AlKSe$_2$ (space group I4/mcm) was studied in ML-GW (G0W0@r²SCAN), where its estimated minimum direct band gap with spin-orbit coupling equals 4.75 eV. OsTe2Cl12 (space group R-3c) was studied in ML-HSE06, where its estimated minimum direct band gap with spin-orbit coupling equals 1.67 eV. Ba2Hg(CO3)2 (space group C2/m) was studied in ML-r2SCAN, where its estimated minimum direct band gap with spin-orbit coupling equals 2.85 eV. NbTaCa$_2$H$_{14}$ (space group P2$_1$/m) was studied in ML-HSE06, where its estimated minimum direct band gap with spin-orbit coupling equals 2.77 eV. LiSr4SiS4 (space group Pban) was studied in ML-HSE06, where its estimated minimum direct band gap with spin-orbit coupling equals 1.84 eV. SnCF$_8$ (space group Pc) was studied in ML-GW (G0W0@r²SCAN), where its estimated minimum direct band gap with spin-orbit coupling equals 8.58 eV. YSiTe$_3$ (space group P$\bar{3}$1m) was studied in ML-r²SCAN+rVV10, where its estimated minimum direct band gap with spin-orbit coupling equals 1.27 eV. C$_{13}$H$_{14}$FPtN$_2$ (space group P$\bar{1}$) was studied in ML-HSE06, where its estimated minimum direct band gap with spin-orbit coupling equals 3.28 eV. Within ML-HSE06, RbTlCrO4 (space group Cmcm) is found to have an estimated minimum direct band gap with spin-orbit coupling of 3.22 eV. AuBa$_2$P (space group Fm$\bar{3}$m) was studied in ML-HSE06, where its estimated minimum direct band gap with spin-orbit coupling equals 1.11 eV. BaY$_2$Mn$_3$Te$_9$Au$_3$ (space group Pnma) was studied in ML-r²SCAN+rVV10, where its estimated minimum direct band gap with spin-orbit coupling equals 0.66 eV. K₆Tl₂At₄PdI₂Cl₄ (space group #164) was studied in ML-HSE06, where its estimated minimum direct band gap with spin-orbit coupling equals 1.65 eV. Within ML-GW (G0W0@r²SCAN), CdCu$_2$SiTe$_4$ (space group Pmn2$_1$) is found to have an estimated minimum direct band gap with spin-orbit coupling of 1.07 eV. KNa3Ca4I12 (space group Im-3) was studied in ML-HSE06, where its estimated minimum direct band gap with spin-orbit coupling equals 4.51 eV. Within ML-HSE06, SnAgCsF$_6$ (space group P312) is found to have an estimated minimum direct band gap with spin-orbit coupling of 4.61 eV. K2BeHf2Se6 (space group C2/m) was studied in ML-HSE06, where its estimated minimum direct band gap with spin-orbit coupling equals 2.19 eV.